- MgGaF5 in C2221, S on F's site, in the growth that favours it most: ML-r2SCAN with HSE06 band edges (remark: further charges may be stable) formation energy with Fermi level in mid gap 2.30 eV
- SnPt2S6 in C2/m, Bi dopant on a Pt site (BiPt), at the allowed chemical potentials that minimize its formation energy: ML-r2SCAN+rVV10 with HSE06 band edges (remark: further charges may be stable) formation energy with Fermi level in mid gap 1.17 eV
- ZnCuTlSiTe4 in I-4, N dopant on a Te site (NTe), at the allowed chemical potentials that minimize its formation energy: ML-r2SCAN+rVV10 with HSE06 band edges (remark: further charges may be stable) formation energy with Fermi level in mid gap 3.02 eV
- Pd2La2O5 in P4_2/m, Hf dopant on a La site (HfLa), at the allowed chemical potentials that minimize its formation energy: ML-r2SCAN with HSE06 band edges (remark: further charges may be stable) formation energy with Fermi level in mid gap 1.82 eV
- InRbTe2 in I-42d, Te vacancy (VTe), at the allowed chemical potentials that minimize its formation energy: ML-r2SCAN with HSE06 band edges (remark: further charges may be stable) formation energy with Fermi level in mid gap 1.22 eV
- Sn2SrBaSe3S in P2_1, F dopant on a S site (FS): an ML model of the study of a defect (r2SCAN, against HSE06's band edges) (remark: further charges may be stable) defect's formation energy in mid-gap, under the growth that favours it 1.32 eV
- monoclinic barium orthotitanate, Br dopant on an O site (BrO), at the allowed chemical potentials that minimize its formation energy: ML-r2SCAN with HSE06 band edges (remark: further charges may be stable) formation energy with Fermi level in mid gap 1.04 eV
- ZrTi3O8 in P-1, Zr vacancy, in the growth that favours it most: ML-r2SCAN with HSE06 band edges (remark: further charges may be stable) formation energy with Fermi level in mid gap 4.22 eV